Estimates, from a fitted model

# ML-estimated bandgap [electronvolts]; ML-estimated room-temperature thermal conductivity [W/(m K)]; ML-estimated static dielectric constant
Sr3Ca4Se2S6O29: 5.93 1.91 8
Ru0.85Ir0.15As2: 0.77 9.7 28
Cs2ZrI3.23Br2.77 (Fm-3m): 2.51 0.439 8
Zr0.14Ti0.86S3: 1.10 3.01 13
CdO0.9F0.1: 2.72 4.26 17
Lu0.76Tm0.24VO4: 3.66 6.2 11
CuIn0.83Ga0.17S2: 1.58 3.63 11
EuNiI: 1.19 1.34 11
KFeTe2: 0.53 2.07 12
Na2Ga2GeSe6: 2.57 1.00 9
BaSm2Se4: 2.14 1.23 15
Cu0.675Ga0.62Hf0.0037Ge0.3614S2: 2.29 1.89 10
La5P2Se9Cl3 (Pbcm): 2.24 1.00 14
Cd2SnSiAs4: 0.83 3.14 15
Na0.7Li0.3GaSe2: 2.77 1.41 10
Tl2In0.96Cs0.04GaSe4: 1.58 0.470 22
K2Ba3Si3O9F2: 6.45 1.34 9
LuMnO2.99I0.01: 1.16 3.68 17
Rb0.8K0.2SmZnO3: 4.09 1.80 14
YCu3Se2.91S0.09: 0.96 1.00 16
Bi4Ge0.51Sn0.49Te7: 0.20 0.77 160
KScAs2O7: 5.03 2.71 9
Al2Te5Ge2: 1.13 1.12 21
Ce1.6La0.4O3: 2.58 2.64 22
Te1.8384Bi2I0.009Cl0.001O1.1306: 0.35 0.81 130
CdInAlSe4: 2.41 1.47 10
I0.95Br0.05: 1.20 0.61 5.3
BiB3O5.7S0.3: 3.65 2.10 10
K3SbO4 (R3c): 3.70 2.24 7.7
K3Ta1.96V0.04AsSe11: 1.51 0.67 11
Rb2H3C3N3O4: 5.00 1.23 4.9
Tl2SrGeTe4 (I-42m): 0.78 0.426 25